{"compound": "silicon tantalum oxide glass (Ta/(Si+Ta) = 0.44)", "method": "ML-r2SCAN", "remark": "a learned potential made the glass", "formation energy [eV/atom]": -2.92}
{"compound": "amorphous Al85Ta15 oxynitride with 27% N", "method": "ML-r2SCAN", "remark": "a learned potential made the glass", "formation energy [eV/atom]": -2.51}
{"compound": "amorphous Si93Ga7 oxide", "method": "ML-r2SCAN", "remark": "a learned potential made the glass", "formation energy [eV/atom]": -2.88}
{"compound": "As–Sb–Se glass (11 at.% As, 10 at.% Sb and 79 at.% Se)", "method": "ML-r²SCAN+D3", "remark": "a learned potential made the glass", "formation energy [eV/atom]": 0.01}
{"compound": "SiSrON glass (34 at.% Si, 2.2 at.% Sr, 51.1 at.% O and 12.8 at.% N)", "method": "ML-r2SCAN", "remark": "a learned potential made the glass", "formation energy [eV/atom]": -2.49}
{"compound": "TaSiLaON glass (19.3 at.% Ta, 13.1 at.% Si, 2.1 at.% La, 41.3 at.% O and 24.2 at.% N)", "method": "ML-r2SCAN", "remark": "a learned potential made the glass", "formation energy [eV/atom]": -2.19}
{"compound": "Sb–P–S glass (18 at.% Sb, 9 at.% P and 73 at.% S)", "method": "ML-r²SCAN+D3", "remark": "a learned potential made the glass", "formation energy [eV/atom]": -0.14}
{"compound": "amorphous Si69Sc31 oxide", "method": "ML-r2SCAN", "remark": "a learned potential made the glass", "formation energy [eV/atom]": -3.12}